Surrogate-model predictions

Task: estimate the ML-r²SCAN+rVV10 result for P6/mmm CoSn(10-10) on P-3m1 Ta2C(0001).
Answer: work of separation (WoS) 4.5 J m-2

Task: estimate the ML-r²SCAN+rVV10 result for Pm-3m PdCu3(110) on Pa-3 MgSe2(110) (remark: this method failed a lab check: work of separation).
Answer: work of separation (WoS) 2.1 J m-2

Task: estimate the ML-r²SCAN+rVV10 result for the monoclinic Ni3Sn4(001)/hexagonal YCu5(11-21) interface.
Answer: work of separation (WoS) 2.6 J m-2

Task: estimate the ML-r²SCAN+rVV10 result for the tetragonal Sr2Nb5O9(001)/fcc Au(111) interface.
Answer: work of separation (WoS) 1.6 J m-2

Q: What does ML-r²SCAN+rVV10 give for I4/mmm Gd2BiO2(101) on I4/m Nb5Se4(100)?
A: The work of separation (WoS) is 0.7 J m-2.

Q: What does ML-r²SCAN+rVV10 give for the cubic YB12(111)/cubic YMg(100) interface?
A: The work of separation (WoS) is 4.3 J m-2.

Q: What does ML-r²SCAN+rVV10 give for the cubic Nb3Pt(100)/cubic LaPd3(111) interface?
A: The work of separation (WoS) is 3.4 J m-2.

Q: What does ML-r²SCAN+rVV10 give for the cubic HfC(100)/B2 HoRh(110) interface?
A: The work of separation (WoS) is 2.5 J m-2.